A fitted model's guesses for possibly hypothetical materials (not simulated directly):

ML-r2SCAN meta-GGA gives Lu3AuAl3Si2 (P-3m1) an estimated bandgap of 0.0 eV.